A machine-learned model estimated all of the following values to approximate the stated functional; they are not calculations or measurements. Some random noise has been added.

As for Ag at an interstitial site at an interface site in the Ca5Ge3/Si(110) stack (remark: an idealized interface), the bulk-to-interface segregation energy with ML-predicted r2SCAN comes out at -2.55 eV.
For an interface between amorphous Al0.6Ti0.4O1.7 and Si(001) containing Se occupying one Si site (remark: an idealized interface; a learned potential made the glass), the solute segregation energy (energy with the dopant at its preferred interface site less that with it in the semiconductor) at the ML-predicted r2SCAN level of theory is -0.9 eV.
Our ML-predicted r2SCAN estimate of the dopant segregation energy for Zr at an interstitial site located at the Si(001)/Nb boundary (remark: an idealized interface) is -1.6 eV.
The ML-predicted r2SCAN functional places the interfacial segregation energy (energy at the preferred interface site, taking the semiconductor interior as zero) for C occupying one Si site at the TiN/Si(110) interface (remark: an idealized interface) at -1.5 eV.
In the ML-predicted r2SCAN description of the Hf_i defect placed at the IrGe-on-Si(111) interface (remark: an idealized interface), the segregation energy (minimum dopant energy over interface sites minus its energy within the semiconductor) is about -4.2 eV.
We consider the Ga_Si substitutional defect where ZrGe2 meets SiGe(001) (remark: an idealized interface), for which the ML-predicted r2SCAN best-site segregation energy is -0.6 eV.
As for interstitial Na sitting between the YIn3 (relaxed from COD 1539399) film and the Ge(111) surface (remark: an idealized interface), the solute segregation energy (energy with the dopant at its preferred interface site less that with it in the semiconductor) with ML-predicted r2SCAN comes out at -0.3 eV.
For reference, the ML-predicted r2SCAN segregation energy (minimum dopant energy over interface sites minus its energy within the semiconductor) for an interstitial Zn atom at the plane of contact between HfMo2 and Si(001) (remark: an idealized interface) is -1.9 eV.
In the ML-predicted r2SCAN description of the ScSi (CrB type)/Si(111) interface with an interstitial C atom (remark: an idealized interface), the segregation energy is -3.0 eV.
Evaluating the best-site segregation energy (interface minus semiconductor interior) for an interface between ErAu and Si(111) containing an interstitial Ti atom (remark: an idealized interface) with ML-predicted r2SCAN gives -0.6 eV.
Density functional theory with ML-predicted r2SCAN puts the segregation energy (negative when the best interface site is more stable than a site inside the semiconductor) for the F interstitial placed at the Sr (fcc)-on-Si(110) interface (remark: an idealized interface) at -4.5 eV.
With the ML-predicted r2SCAN functional, the bulk-to-interface transfer energy (dopant energy at the best interface site minus that in the semiconductor) for the Ta interstitial placed at the Mo3Ga-on-Si(111) interface (remark: an idealized interface) works out to about -3.10 eV.
Note on Be occupying one Ge site at the interface between Ir2Si (Co2Si type) and Ge(001) (remark: an idealized interface): segregation energy (negative when the best interface site is more stable than a site inside the semiconductor) with ML-predicted r2SCAN is -0.92 eV.
Method: ML-predicted r2SCAN; property: segregation energy (final minus initial energy as the dopant leaves the semiconductor interior for the best interface site); structure: an extra Cl atom between lattice sites at the interface of Ge(111) with an overlayer of TiAl3 (D022) (remark: an idealized interface); value: about -2.4 eV.
Within ML-predicted r2SCAN, the dopant segregation energy (positive if the dopant prefers the semiconductor interior to every interface site) for a single Al atom replacing Si at the Si(110) face beneath a layer of Sb (arsenic type) (remark: an idealized interface) comes to -1.4 eV.
At the ML-predicted r2SCAN level, the bulk-to-interface segregation energy for an interface between Au and Ge(001) containing an interstitial Ag atom (remark: an idealized interface) is -2.5 eV.
The segregation energy (final minus initial energy as the dopant leaves the semiconductor interior for the best interface site) for the Ni3Sn4 (relaxed from COD 2106093)/Ge(110) heterointerface hosting one Pt atom in an interstitial position (remark: an idealized interface), according to ML-predicted r2SCAN, is about -1.99 eV.
In the case of the Be-on-Si substitution at the plane of contact between V3Sn (relaxed from COD 1540204) and Si(110) (remark: an idealized interface), the segregation energy (minimum dopant energy over interface sites minus its energy within the semiconductor) from ML-predicted r2SCAN is -1.53 eV.
